At the ML-HSE06 with spin-orbit coupling where it matters, over all directions level, Ga2CuAsTe2 [Cm] (carriers: electrons) shows a conduction-band effective mass of 0.104 m₀.
At the ML-r2SCAN level, a neutral Ga vacancy in BiGa2In(BTe3)4 [C2] (Ga-rich) shows an energy of formation of 2.25 eV.
According to ML-r2SCAN on a learned potential's paths, Sn_i diffusion in Nb2SnO7 [Pnna] (ion charge: 2, path: the easiest) has a migration energy of 1.81 eV.
At the ML-r2SCAN+rVV10 with HSE06 band edges level, a tin-on-gold antisite defect (Sn_Au) in SnAu2MgS4 [P-4] (optimal growth conditions for forming the defect) (remark: further charges may be stable) shows a defect formation energy with E_F halfway between the VBM and CBM of 1.37 eV.
According to ML-r2SCAN, Ag4Ni8Nb3Hf6As12 [F-43m] has a free-carrier plasma frequency of 1.50 eV.
According to ML-r2SCAN, Se-Si-Ge glass (13 at.% Si and 7 at.% Ge, balance Se) (remark: a learned potential made the glass) has a static relative permittivity of 6.92.
According to ML-r2SCAN+rVV10 with HSE06 band edges, Al(001) on ZrO2(101) (tetragonal zirconia structure) has a Φ_Bn of 1.22 eV.
At the ML-r2SCAN level, the (11-21) face of Ni5Ca [P6/mmm] shows a vacuum work function of 3.91 eV.